Predictions of a model fitted to DFT for materials that may not exist (not simulated directly).

With ML-r²SCAN+rVV10, we obtain for ML PtSe2 on a ZrSiTe electrode an unrelaxed work of separation W_sep of 0.27 J/m^2. Calculations on ML TiS3 on a NiTe2 electrode with ML-r²SCAN+rVV10 yield an unrelaxed work of separation W_sep of 0.34 J/m^2.